{"compound": "BaPbSi₂O₆", "space_group": "Cmcm, No. 63", "method": "ML-r2SCAN", "strongest infrared line [cm-1]": 904}
{"compound": "Er₄HfTiS₂O₈", "space_group": "Cc, No. 9", "method": "ML-r2SCAN", "strongest infrared line [cm-1]": 357}
{"compound": "CsRbC₂O₄", "space_group": "P2₁/c, No. 14", "method": "ML-r2SCAN", "strongest infrared line [cm-1]": 1549}
{"compound": "Fe₃IrO₆ (iron iridium oxide)", "space_group": "P2₁/c, No. 14", "method": "ML-r2SCAN and PBEsol+U", "strongest infrared line [cm-1]": 502}
{"compound": "BaSiTeO₆", "space_group": "P2₁/c, No. 14", "method": "ML-r2SCAN", "strongest infrared line [cm-1]": 634}
{"compound": "Mo₄W₄Se₂₁ (molybdenum tungsten selenide)", "space_group": "P3̄m1, No. 164", "method": "ML-r2SCAN+U and HSE06", "strongest infrared line [cm-1]": 272}
{"compound": "Sr₂AcMoO₆ (strontium actinium molybdenum oxide)", "space_group": "P2₁/c, No. 14", "method": "ML-r2SCAN+U and HSE06", "strongest infrared line [cm-1]": 447}
{"compound": "HoTaO4", "space_group": "C2/c", "method": "ML-r2SCAN", "strongest infrared line [cm-1]": 550}
{"compound": "KNa2BO3", "space_group": "Pmmn", "method": "ML-r2SCAN", "strongest infrared line [cm-1]": 1223}
{"compound": "SrMnAl₂SbF₇", "space_group": "Cmmm, No. 65", "method": "ML-PBEsol+U", "strongest infrared line [cm-1]": 461}
{"compound": "K₄CaIn₃GaP₆", "space_group": "P2₁, No. 4", "method": "ML-r2SCAN+rVV10 and r2SCAN", "strongest infrared line [cm-1]": 256}
{"compound": "AgGaSeS", "space_group": "Cc, No. 9", "method": "ML-r2SCAN", "strongest infrared line [cm-1]": 330}